Crystal & Space group & Method & Result \\
\hline
O2MgAu3Al4 & P-4m2 & ML-r²SCAN & crystallographic density Dx 8.45 g/cc \\
CaPdIr2Ga4 & F-43m & ML-r²SCAN & imaginary dielectric function ε2(633 nm) 16.0 \\
orthorhombic CaMg2CP & Cmcm, no. 63 & ML-r²SCAN & optical absorption per unit volume of a small spherical particle in water between 400 and 700 nm 12.4 μm²/μm³ \\
tetragonal Na2BaCeF8 & I-4m2, no. 119 & ML-r²SCAN & E_form (SOC) -3.70 eV/atom \\
tetragonal Zr5MoGe2 & I4/mcm, no. 140 & ML-r²SCAN & net spin moment 0.001 μB/atom \\
cubic Y3As5O12 & I-43m, no. 217 & ML-r²SCAN & maximum longitudinal piezoelectric strain coefficient 3.4 pC/N \\
Cs3Sr2NpSe6 & C2/m & ML-r2SCAN+rVV10 & E(next same-spin CB) − E(lowest CB) 0.04 eV \\
Cu2HgPdSe4 & P2/m & ML-r2SCAN+rVV10 & electronic density of states at the Fermi level N(EF) 0.421 per eV per atom \\
cubic CdS(110) deposited on α-CdP2(100) & - & ML-r2SCAN+rVV10 & interfacial dipole 0.61 eV \\
tetragonal Zr5Ti5Al4SiSn & I4/mmm, no. 139 & ML-r²SCAN & solar absorptance of an opaque sample 43.8 % \\
monoclinic BeZnCdO3 & P2, no. 3 & ML-r2SCAN+rVV10 and r2SCAN & maximum longitudinal piezoelectric strain coefficient 9.8 pC/N \\
Rb3Ba4NaIn4H24 & C2/c & ML-r2SCAN + spin-orbit coupling & r²SCAN bandgap including SOC 3.66 eV \\